Surrogate-model predictions for materials that may not exist (not first-principles results)

We ran ML-r2SCAN+rVV10 with HSE06 band edges on the As(Te) defect in Y₂Sc₉Bi₃Te₂₁ (Cmme) (remark: further charges may be stable) and found that its donor level (0/+1) above E_v is 0.01 eV.
When HgTe₂WO₉ (P1̄) is calculated with ML-r²SCAN, the static dielectric constant is 23.6.
When Mg₂Al₂Se₅ in bilayer form is calculated with ML-r2SCAN+rVV10 (remark: this method failed a lab check), the work of separation is 0.239 J/m2.
When the (013) facet of WReC₂ (Imm2) is calculated with ML-r²SCAN, the surface formation energy is 3.64 J/m2.